Approximate values: calculated results with some random noise added.

The binding energy (isolated defects minus complex) for Fermi level at the host's own trapped hole's level for Zr-site Ge paired with the F interstitial in monoclinic ZrO2 (#14) (remark: Ge_Zr–F_i(+2) can rearrange into a lower defect; Ge_Zr–F_i can rearrange into a lower defect; the host may rearrange around Ge_Zr–F_i(+2); F_i(+1) can rearrange into a lower defect; F_i can rearrange into a lower defect), according to approximate HSE06 hybrid DFT, is 0.11 eV.
The predicted Ec − EF at the interface for TiGa3 on ZnO(0001) (remark: this method failed its lab check), using approximate r2SCAN with HSE06 band edges, is about -0.6 eV.
In the approximate PBE0 description of Sn-site Ga paired with Sn-site Zn in cassiterite (SnO2), the (-3/-2) CTL above the VBM is 2.52 eV.
The approximate r2SCAN+rVV10 with HSE06 band edges data give the valence band discontinuity ΔEv (positive if higher in PbI2) for a vertical MoSi2N4/PbI2 heterostructure of monolayers (remark: this method failed a lab check: barrier for holes) as -0.7 eV.
If approximate HSE06 hybrid DFT is used for interfacial N-site P in the Al0.25Ga0.75N/GaN(0001) heterostructure (2.85×10¹⁴ per cm²), the resulting change in the band offsets of Al0.25Ga0.75N relative to GaN is about -0.21 eV.
At the approximate HSE06 hybrid DFT level, the metastable (-2/-1) CTL below the CBM for Ge on Y's site next to Si on Y's site in cubic Y2O3 (Ia-3) is 1.3 eV.
The approximate HSE06 hybrid DFT value of the substitutional impurity energy on the nitrogen site in the bulk region of GaN, referenced to the principal interface site for interfacial N-site Bi in the AlN/GaN(0001) heterostructure (2.85×10¹⁴ per cm²) is 0.03 eV.
Modelling O-site F paired with Y-site Zr in cubic Y2O3 with approximate r2SCAN meta-GGA, one finds that the binding energy (isolated defects minus complex) for (F_O–Zr_Y)^{+2} from F_O^{+1} + Zr_Y^{+1} is about -0.34 eV.
Next is the Si1−xSnx (x = 0.125)/Ge interface, (110) orientation, at the in-plane lattice constant of Si0.5Ge0.5, where approximate HSE06+SOC puts the conduction band discontinuity ΔEc (positive if higher in Ge) at 0.31 eV.
With exchange and correlation described by approximate r2SCAN meta-GGA, the (-1/0) CTL above the VBM for Al on Zr's site next to Ta on Zr's site in monoclinic ZrO2 (P21/c) is 4.57 eV.
Next is the Si (001)/PtSi interface, with segregated Sr (remark: this method failed its lab check), where approximate r2SCAN with HSE06 band edges puts the Ec − EF at the interface at about 0.57 eV.
In the case of MgS/ZnSe0.9375Te0.0625 on GaAs(001), the valence band discontinuity ΔEv (positive if higher in MgS) from approximate HSE06+SOC is -1.9 eV.
